Estimates, from a fitted model

# ML-estimated bulk modulus [GPa]; ML-estimated volume per atom V₀ [Å³]; ML-estimated shear modulus [gigapascals]; ML-estimated thermal conductivity [W/(cm K)]
PSbF10, 10.7 14.8 8.3 0.013
SrZnSi₂O₆, 99 11.9 58 0.029
Ge₃As₄, 46.7 23 29.9 0.051
In₀.₆Si₀.₄Te, 26.0 31 12.5 0.0074
Mn₂Se₇, 38.6 24 21.5 0.018
Gd2CaAl2S7, 64 22 30.5 0.009
CrPbS₄, 40.2 21 21.9 0.016
YbZn₂Bi₂, 46.0 27 19.4 0.019